Machine-learning estimates for materials that may not exist (not calculations):

[ML-r2SCAN+D3] amorphous Si18As11S71 (remark: a learned potential made the glass): predicted electronic band gap ignoring tail states = 2.62 eV
[ML-r2SCAN meta-GGA] La2ScPd2 in #127: ωp = 2.65 eV
[ML-r2SCAN meta-GGA] Sr2EuP2Se3O14 in #166: predicted band gap Eg = 0.05 eV
[ML-r2SCAN meta-GGA] ErS contact to diamond(110): interfacial energy = 3.93 J m-2